Q: What does ML-DFT (r2SCAN) give for the (100) surface plane of YNiGaGe$_{2}$ (yttrium nickel gallium germanide) (#65)?
A: The work function Φ is 4.3 eV.

Task: estimate the ML-PBE0 result for LuAcO$_{3}$ (lutetium actinium oxide) (#190).
Answer: optical dielectric constant 3.8